Estimates for ideal, clean interfaces

{"compound": "LaNi2(111) on Mg2Si(110)", "method": "surrogate r2SCAN+rVV10", "remark": "this method failed a lab check: work of separation", "work of separation [J/m²]": 1.8}
{"compound": "ZrS(001) on Ti3AlC2(0001)", "method": "surrogate r2SCAN+rVV10", "work of separation [J/m²]": 3}
{"compound": "V3B2(201) on Ir(100)", "method": "surrogate r2SCAN+rVV10", "work of separation [J/m²]": 6.1}
{"compound": "hexagonal NbN(10-10) on Y5Si3(10-10)", "method": "surrogate r2SCAN+rVV10", "work of separation [J/m²]": 2.9}
{"compound": "P63/mcm Y5Si3(10-10) on Fm-3m Ni(111)", "method": "surrogate r2SCAN+rVV10", "work of separation [J/m²]": 3.8}
{"compound": "InS(100) on GaAs(110)", "method": "surrogate r2SCAN+rVV10", "work of separation [J/m²]": 0.8}
{"compound": "Ba3MgNb2O9(11-20) on K3AuO(110)", "method": "surrogate r2SCAN+rVV10", "work of separation [J/m²]": 0.9}
{"compound": "Cmcm YGe(111) on P-4m2 AlGaAs2(001) [zincblende (100)]", "method": "surrogate r2SCAN+rVV10", "remark": "this method failed a lab check: work of separation", "work of separation [J/m²]": 1.3}
{"compound": "Pm-3m ErMg(100) on P63mc InN(11-20)", "method": "surrogate r2SCAN+rVV10", "remark": "this method failed a lab check: work of separation", "work of separation [J/m²]": 3.3}
{"compound": "HfIr3(111) on LiZn(111)", "method": "surrogate r2SCAN+rVV10", "work of separation [J/m²]": 2.9}
{"compound": "CdF2(111) on CdTe(110)", "method": "surrogate r2SCAN+rVV10", "work of separation [J/m²]": 0.3}
{"compound": "BaNbO3(111) on LaInO3(110)", "method": "surrogate r2SCAN+rVV10", "remark": "this method failed a lab check: work of separation", "work of separation [J/m²]": 3.1}
{"compound": "PtTe(0001) on MnSb(10-11)", "method": "surrogate r2SCAN+rVV10", "work of separation [J/m²]": 1.1}
{"compound": "P63/mmc Ti3Al(0001) on Fddd TiGe2(010)", "method": "surrogate r2SCAN+rVV10", "work of separation [J/m²]": 3.4}
{"compound": "Ca(111)–SrHfO3(001) interface", "method": "surrogate r2SCAN+rVV10", "remark": "this method failed a lab check: a work of adhesion's change between two substrates", "work of separation [J/m²]": 1.4}
{"compound": "P4/mmm NbRu(101) on P63/mmc Ti3Al(10-10)", "method": "surrogate r2SCAN+rVV10", "work of separation [J/m²]": 4.4}
{"compound": "MoSi2(001) on PdSb2(100)", "method": "surrogate r2SCAN+rVV10", "work of separation [J/m²]": 1.8}
{"compound": "Fm-3m Pt(111) on F-43m ErAuSn(110)", "method": "surrogate r2SCAN+rVV10", "remark": "this method failed a lab check: work of separation", "work of separation [J/m²]": 3.7}
{"compound": "Pnma Sr3SiO(010) on I4/mmm Sr4P2O(001)", "method": "surrogate r2SCAN+rVV10", "work of separation [J/m²]": 1.1}
{"compound": "Ti5Al2C3(0001) on ScSb(100)", "method": "surrogate r2SCAN+rVV10", "work of separation [J/m²]": 2.7}
{"compound": "HfB12(110) on InSb(110)", "method": "surrogate r2SCAN+rVV10", "remark": "this method failed a lab check: work of separation", "work of separation [J/m²]": 1.6}
{"compound": "Ru(0001) on TlSbTe2(01-12)", "method": "surrogate r2SCAN+rVV10", "remark": "this method failed a lab check: work of separation", "work of separation [J/m²]": 2.1}
{"compound": "NaNO3(10-11) on Cu2ZnGeS4(001)", "method": "surrogate r2SCAN+rVV10", "work of separation [J/m²]": 0.4}
{"compound": "ErMg(100) on Ni3Sn4(001)", "method": "surrogate r2SCAN+rVV10", "work of separation [J/m²]": 2.8}